amorphous Si51Y45Sc4 oxynitride with 15% N / an ML model of a learned potential / dens. 3.89 g/cm^3
SiMgAlOx glass (Si:Mg:Al = 50:30:20) / an ML model of a learned potential / dens. 2.53 g/cm^3
Ga–As–Te–Se glass (8 at.% Ga, 7 at.% As, 55 at.% Te and 30 at.% Se) / an ML model of a learned potential / dens. 5.23 g/cm^3
amorphous Y51S49 oxide / an ML model of a learned potential / dens. 4.00 g/cm^3
amorphous Si64Al27La9 oxide / an ML model of a learned potential / dens. 2.72 g/cm^3
amorphous Sb53Si18Se12S17 / an ML model of a learned potential / dens. 4.62 g/cm^3
amorphous Si28Sb7Se65 / an ML model of a learned potential / dens. 3.39 g/cm^3
Si–As–Sb–Te–Se glass (5 at.% Si, 20 at.% As, 8 at.% Sb, 16 at.% Te and 51 at.% Se) / an ML model of a learned potential / dens. 4.53 g/cm^3
AlSiTaTiOx glass (Al:Si:Ta:Ti = 57:30:8:5) / an ML model of a learned potential / dens. 3.12 g/cm^3
amorphous Al71Y29 oxynitride with 20% N / an ML model of a learned potential / dens. 3.74 g/cm^3
amorphous Si85Y13Al2 oxynitride with 36% N / an ML model of a learned potential / dens. 2.98 g/cm^3
AlSiLaSrOx glass (Al:Si:La:Sr = 43:36:18:3) / an ML model of a learned potential / dens. 3.41 g/cm^3